ML-r2SCAN + spin-orbit coupling gives W3S2Se4 (space group P3m1) a valence spin splitting of 84.26 meV.

ML-r2SCAN + spin-orbit coupling gives C7Ag6O2S5 (space group P21, No. 4) a valence spin splitting of 0.97 meV.

ML-r2SCAN + spin-orbit coupling gives C19H18Cl2 (space group P-1) a valence spin splitting of 0.00 meV.

ML-r2SCAN + spin-orbit coupling gives C16H15CdBrN2O2S (space group P-1, No. 2) a valence spin splitting of 0.00 meV.